| compound | theory | remark | hole barrier from the first layer into the second [eV] |
|---|---|---|---|
| NaTaO3/LaAlO3 on SrTiO3(001) | an ML model of a dielectric-dependent hybrid+SOC | this method failed a lab check | -0.31 |
| KNbO3/SrxCa1−xHfO3 (x = 0.5) interface, pseudomorphic on SrZrO3(001) | an ML model of a dielectric-dependent hybrid+SOC | this method failed a lab check | 0.76 |
| PbTiO3/KNbxSb1−xO3 (x = 0.25) interface, pseudomorphic on SrHfO3(001) | an ML model of a dielectric-dependent hybrid+SOC | this method failed a lab check | 1.25 |
| β-Al1.25In0.25Ga0.5O3/β-AlxIn1−xGaO3 (x = 0.75) interface, pseudomorphic on β-AlGaO3(010) | an ML model of a dielectric-dependent hybrid+SOC | this method failed a lab check | -0.18 |
| SrZrxHf1−xO3 (x = 0.75)/BaxSr1−xZrO3 (x = 0.5) interface, pseudomorphic on SrZr0.75Hf0.25O3(001) | an ML model of a dielectric-dependent hybrid+SOC | this method failed a lab check | -0.05 |
| PbGeO3/NaSbO3 interface, pseudomorphic on CaTiO3(001) | an ML model of a dielectric-dependent hybrid+SOC | this method failed a lab check | 1.94 |
| PbZrxTi1−xO3 (x = 0.5)/SrxPb1−xZrO3 (x = 0.5) interface, pseudomorphic on Sr0.5Pb0.5Sn0.75Ti0.25O3(001) | an ML model of a dielectric-dependent hybrid+SOC | this method failed a lab check | -0.06 |
| NaTaO3/KxNa1−xTaO3 (x = 0.5) interface, pseudomorphic on KNbO3(001) | an ML model of a dielectric-dependent hybrid+SOC | this method failed a lab check | 0.00 |
| SrHfO3/LaAlxY1−xO3 (x = 0.5) interface, pseudomorphic on K0.5Ag0.5NbO3(001) | an ML model of a dielectric-dependent hybrid+SOC | this method failed a lab check | -0.43 |
| LaLuO3/BaGeO3 interface, pseudomorphic on PrScO3(001) | an ML model of a dielectric-dependent hybrid+SOC | this method failed a lab check | 0.30 |
| β-Al1.5Ga0.5O3/β-Al1.25Ga0.75O3 on β-Al1.25In0.25Ga0.5O3(010) | an ML model of a dielectric-dependent hybrid+SOC | this method failed a lab check | -0.07 |
| β-AlGaO3/β-Al0.25In0.25Ga1.5O3 interface, pseudomorphic on β-Ga2O3(010) | an ML model of a dielectric-dependent hybrid+SOC | this method failed a lab check | -0.02 |